Within ML-r2SCAN, Ca4ZnSn2 in R-3m is found to have a ρ × λ (best axis) of 93 ×10⁻¹⁶ Ω m².